These calculated values have been blurred a little, so none is exact.

In the case of an Al<sub>x</sub>Ga<sub>1−x</sub>As (x = 0.875)/Al<sub>0.125</sub>Ga<sub>0.875</sub>As<sub>0.9375</sub>P<sub>0.0625</sub> heterostructure grown on GaAs(001), the E<sub>c</sub>(second layer) - E<sub>c</sub>(first layer) from approximate HSE06 + spin-orbit coupling is -0.17 eV.
Note on an InP<sub>1−x</sub>Sb<sub>x</sub> (x = 0.5)/indium arsenide heterostructure grown on InAs(001): E<sub>c</sub>(second layer) - E<sub>c</sub>(first layer) with approximate HSE06 + spin-orbit coupling is about -0.45 eV.
Approximate HSE06 + spin-orbit coupling | an Al<sub>x</sub>Ga<sub>1−x</sub>Sb (x = 0.625)/aluminum antimonide heterostructure grown on Al<sub>0.625</sub>Ga<sub>0.375</sub>Sb(001) | E<sub>c</sub>(second layer) - E<sub>c</sub>(first layer) | about 0.1 eV
For the E<sub>c</sub>(second layer) - E<sub>c</sub>(first layer) of a germanium/Hg<sub>0.0625</sub>Zn<sub>0.75</sub>Cd<sub>0.1875</sub>S<sub>0.25</sub>Se<sub>0.75</sub> heterostructure grown on Ge(110) (remark: this method failed a lab check: barrier for electrons), approximate HSE06 + spin-orbit coupling yields about -0.06 eV.
Method: approximate HSE06 + spin-orbit coupling; property: E<sub>c</sub>(second layer) - E<sub>c</sub>(first layer); structure: an In<sub>x</sub>Al<sub>1−x</sub>P (x = 0.3125)/aluminum arsenide heterostructure grown on AlAs(110); value: 0.0 eV.
Method: approximate HSE06 + spin-orbit coupling; property: E<sub>c</sub>(second layer) - E<sub>c</sub>(first layer); structure: Al0.5Ga0.5Sb/GaSb on GaSb(001); value: -0.43 eV.
The approximate HSE06 + spin-orbit coupling E<sub>c</sub>(second layer) - E<sub>c</sub>(first layer) for an aluminum phosphide/Al<sub>x</sub>Ga<sub>1−x</sub>As (x = 0.0625) heterostructure grown on AlP(001) is about 0.63 eV.
With approximate dielectric-dependent hybrid + spin-orbit coupling, the E<sub>c</sub>(second layer) - E<sub>c</sub>(first layer) for a CaSn<sub>x</sub>Ti<sub>1−x</sub>O<sub>3</sub> (x = 0.5)/K<sub>0.5</sub>Ag<sub>0.5</sub>Ta<sub>0.5</sub>Nb<sub>0.5</sub>O<sub>3</sub> heterostructure grown on LSAT(001) (remark: this method failed a lab check: barrier for electrons) is about -1.63 eV.
Within the approximate HSE06 + spin-orbit coupling approximation, the E<sub>c</sub>(second layer) - E<sub>c</sub>(first layer) for a magnesium sulfide/Hg<sub>x</sub>Zn<sub>1−x</sub>S (x = 0.5) heterostructure grown on ZnSe(001) takes the value about -1.54 eV.
Within the approximate HSE06 + spin-orbit coupling approximation, the E<sub>c</sub>(second layer) - E<sub>c</sub>(first layer) for an In<sub>x</sub>Al<sub>1−x</sub>As (x = 0.125)/AlAs<sub>1−x</sub>Sb<sub>x</sub> (x = 0.8125) heterostructure grown on InP(001) takes the value about -0.03 eV.
The approximate HSE06 + spin-orbit coupling prediction for the E<sub>c</sub>(second layer) - E<sub>c</sub>(first layer) of an AlAs<sub>1−x</sub>Sb<sub>x</sub> (x = 0.9375)/indium arsenide heterostructure grown on InAs(001) is about -1.1 eV.
[approximate HSE06 + spin-orbit coupling] The E<sub>c</sub>(second layer) - E<sub>c</sub>(first layer) for a silicon/Si<sub>0.375</sub>Ge<sub>0.59375</sub>Sn<sub>0.03125</sub> heterostructure grown on Si<sub>0.84375</sub>Ge<sub>0.15625</sub>(001) is about 0.37 eV.
